glassy 59.5TeO2-26.6Ta2O5-13.9TiO2 (mol%) | ML-r²SCAN+rVV10 (remark: a learned potential made the glass) | tensile modulus: 67 GPa
Sr5Co5O13Cl (space group P-6) | ML-r²SCAN+U | CBM effective mass: 6.2 m0
Tc2AsH5 (space group P-1) | ML-r²SCAN+rVV10 | formation enthalpy: -0.06 eV per atom
P4O6S (space group P2_1/c) | ML-DD-r²SCANH with spin-orbit coupling | estimated bandgap energy: 6.24 eV
RbY2AsTe2 (space group P-3m1) | ML-HSE06 | estimated bandgap energy: 1.00 eV
AuSi5Se4 (114) (space group I4/mmm) | ML-r²SCAN+rVV10 | E_surf: 0.43 J/m2
PbZr0.25Ti0.75O3/KNbO3 on PrScO3(001) | an ML model of a dielectric-dependent hybrid+SOC (remark: this method failed a lab check) | conduction band offset ΔE_c (positive if lower in PbZr0.25Ti0.75O3): -0.37 eV
In0.0625Al0.625Ga0.3125N/In0.0625Ga0.9375N on AlN(10−10) | ML-HSE06+SOC (remark: this method failed a lab check) | conduction band offset ΔE_c (positive if lower in In0.0625Al0.625Ga0.3125N): -0.63 eV
amorphous Ba14Si26Sn6Te54 | ML-r²SCAN (remark: a learned potential made the glass) | low-frequency dielectric constant: 15.9
Ni(001)–Y2SiO5(001) (X2 oxyorthosilicate type) interface | ML-r²SCAN+rVV10 (remark: this method failed a lab check) | work of separation W_sep: 1.35 J/m2
Lu6Al2Ru9C43 (0001) (space group P-3m1) | ML-r²SCAN+rVV10 | E_surf: 0.82 J/m2
CaCo2O4 (space group Pnma), Er atom occupying a Ca lattice site | ML-DD-RSH-CAM (remark: further charges may be stable; 4f levels left out) | (+1/0) defect level above the top of the valence band: 2.78 eV
Ba2CaTeSe3O3 (space group Pccm) | ML-r²SCAN | r2SCAN-BTE orientationally averaged lattice thermal conductivity at room temperature in the isotopically pure limit: 1.10 W/(m K)
glassy Ge46Si13S41 | ML-HSE06 (remark: a learned potential made the glass) | estimated band gap excluding tail states: 1.89 eV
Pr5Co2Ni3B20 (space group Amm2) | ML-r²SCAN (remark: 4f levels left out) | estimated bandgap energy: 0.00 eV
Al (space group Fm-3m), sulfur dissolved at low concentration | ML-r²SCAN | ΔH_sol (elemental solute reference): 0.82 eV
ordered Zr0.5Ti1.5O3 (space group P4/mbm) | ML-r²SCAN | plasma energy ħω_p: 1.59 eV
AgGaSe2 (space group I-42d), F atom occupying a Se lattice site, at the allowed chemical potentials that minimize its formation energy | ML-r²SCAN with HSE06 band edges (remark: further charges may be stable) | formation energy with the Fermi level at midgap: 1.32 eV
Cu3Al (100) (space group Fm-3m) | an ML model of the study of adsorption in HSE06 (starting from r²SCAN's structures) | E_ads of COOH (HSE06): -1.02 eV
Ba3Al2Te6 (space group C2/c) | ML-r²SCAN+rVV10 | shear modulus of elasticity: 13.5 GPa
Cu3Au(111)–SrF2(111) (fluorite type) interface | ML-r²SCAN+rVV10 with HSE06 band edges | E_c − E_F at the interface: 3.80 eV
LuAlCO (space group P6_3mc) | ML-r²SCAN | r2SCAN-BTE orientationally averaged lattice thermal conductivity at room temperature in the isotopically pure limit: 20.7 W/(m K)
CaSe (space group Fm-3m) | ML-HSE06 | ε_∞: 5.00
single-layer MoS2 supported on Pt3Sn(111) | ML-r²SCAN+rVV10 | unrelaxed W_sep: 0.94 J/m2